compound & symmetry & method & effective mass of a hole (m*$_{h}$) [m_0] \\
\hline
PdMoO$_{4}$ & P4$_{2}$/m, No. 84 & ML-r2SCAN & 3.9 \\
C11H14BrNO2 & P-1 & ML-r²SCAN+rVV10 & 9.0 \\
ScGaMoO$_{6}$ & P4$_{2}$/mnm, No. 136 & ML-r2SCAN & 1.94 \\
ZnIn$_{2}$F$_{8}$ & I$\bar{4}$, No. 82 & ML-r2SCAN & 6.8 \\